Estimates, from a fitted model

# ML-estimated bulk modulus B [GPa]; ML-estimated thermal conductivity [W/(cm K)]; ML-estimated atomic volume [Å³]
BO2 15.8 0.110 12.3
Nb3Re 223 0.69 17.0
ZnBiSb3F20 23.8 0.0106 14.5
Cs0.498Rb0.332Fe1.72Se2 22.4 0.0115 26
Zn2As 63 0.088 19.2
In0.4582Ga0.0809Nb3Te4 73 0.0148 25
SbPO 24.0 0.051 21
KErSi2O6 74 0.0260 14.0